# Estimates from a network trained on simulations for real and hypothetical materials (not calculations)

compound & symmetry & case & functional & remark & result \\
\hline
Nb24AlNi2C12 & P4mm & neutral C-site vacancy (V_C), C-rich regime & ML-r²SCAN & - & defect formation enthalpy ΔHf 1.55 eV \\
BaSb2Lu4O10 & P21/c & K on Ba's site & ML-DD-RSH-CAM & further charges may be stable & acceptor level (0/-1) above Ev 1.02 eV \\
Mn3Te3Mo3As3Pd2 & C2/m & - & ML-r²SCAN & - & plasma frequency 1.72 eV \\
TiCuAg & P4/nmm & - & ML-r²SCAN & - & bulk modulus B0 128 GPa \\
junction between Hg0.6875Zn0.1875Cd0.125Te and CdMgTe (Cd content 50%), strained to CdTe (001) & - & - & ML-HSE06 with spin–orbit coupling & this method failed a lab check & VBM of the first layer relative to the second layer 0.67 eV \\
HfMo7Co16Si8(110) surface & Fm-3m & - & ML-r²SCAN & - & surface energy σ 2.46 J/m^2 \\
La5Sn13 & Immm & - & ML-r²SCAN & - & heat of formation -0.62 eV per atom \\
Sn5Ge2Bi7 & R3m & - & ML-r2SCAN+rVV10 & - & estimated electronic band gap 0.00 eV \\
La4Hf3O12(112) surface & P-1 & from the bulk band edges & ML-HSE06 & - & ionization potential (IP) 6.78 eV \\
HfFeRhGe & F-43m & - & ML-r²SCAN & - & plasma frequency 2.79 eV \\
TiTaN2 & P6_3/mmc & - & ML-r²SCAN & - & bulk modulus B0 319 GPa \\
amorphous As35Ta31Te34 & - & - & ML-r2SCAN with HSE06's shift & a learned potential made the glass; this method failed a lab check & estimated Eg (Tauc) 1.45 eV \\
CrB/Si(110) metal-semiconductor junction & - & - & ML-r²SCAN & - & interfacial energy per unit area (γ_int) 1.56 J/m^2 \\
InSbSe & Pm & N substitutional on Se (N_Se), in the growth limit that most favours this defect & ML-r2SCAN+rVV10 with HSE06 band edges & further charges may be stable & defect formation energy at mid-gap 2.33 eV \\
Ca6SiBi2 & P2_1/c & - & ML-HSE06+D3 & - & heat of formation -0.70 eV per atom \\
C10H16MgO14 & P2/m & N on O's site & ML-HSE06 & further charges may be stable & acceptor level (0/-1) above Ev 2.53 eV \\